Properties predicted by machine learning for materials that may not exist (not simulated directly):

ML-r²SCAN gives W3B in Cmcm a plasma frequency of 4.65 eV. ML-r2SCAN+rVV10 gives SrAg2Au4 in I4/mmm a plasma frequency of 5.21 eV. ML-r²SCAN gives BaMg2NbAg in I4mm a plasma frequency of 3.14 eV. ML-r²SCAN predicts that Al12Co3Te8Ir3Pt6Rh6 in P6_3/mcm has a plasma frequency of 2.37 eV. ML-r²SCAN predicts that LaRh2Ti3 in Cmcm has a plasma frequency of 2.66 eV. ML-r²SCAN gives Mg6In2Sn in P42/mnm a plasma frequency of 6.13 eV. ML-r²SCAN gives Ga9CoIr2Pt2Rh in P-6m2 a plasma frequency of 4.79 eV. ML-r²SCAN gives La2SnHg3Pd9 in R3m a plasma frequency of 2.98 eV. ML-r²SCAN gives Al17Zn10Cu4Pt4 in P-6m2 a plasma frequency of 4.53 eV. ML-r²SCAN predicts that La8RhIr3Au3 in R-3m has a plasma frequency of 2.84 eV. ML-r²SCAN gives Ca3N2Si4 in C2/m a plasma frequency of 2.69 eV. ML-r²SCAN predicts that Sc2ZrGaS in P4/mmm has a plasma frequency of 3.41 eV. ML-r²SCAN predicts that NbMnSn4 in P6_222 has a plasma frequency of 2.89 eV. ML-r²SCAN predicts that MgPd3In3 in R-3m has a plasma frequency of 6.10 eV. ML-r²SCAN gives Sc2Ru3In in P4/mmm a plasma frequency of 5.54 eV. ML-r²SCAN predicts that Zn2Co3NiAg in R-3 has a plasma frequency of 5.40 eV. ML-r²SCAN predicts that CaAu6Ga5 in C2/m has a plasma frequency of 5.06 eV. ML-r2SCAN+rVV10 gives CuTa2S6 in C2/m a plasma frequency of 1.89 eV. ML-r²SCAN gives Ca3Ir2Ga4 in C2/m a plasma frequency of 3.28 eV. ML-r²SCAN predicts that Zr2Ti5Mn2Ga3Au18 in Amm2 has a plasma frequency of 2.63 eV. ML-r²SCAN gives TaCo4Al5 in P4/mmm a plasma frequency of 3.40 eV. ML-r²SCAN predicts that Zr2Si3Ge3Sb3Ir3 in P4/n has a plasma frequency of 2.40 eV. ML-r²SCAN gives Pd6Ag2Al in Fmmm a plasma frequency of 5.70 eV. ML-r²SCAN gives Y6Cr9Bi3Pt8Rh4 in P-4m2 a plasma frequency of 2.00 eV.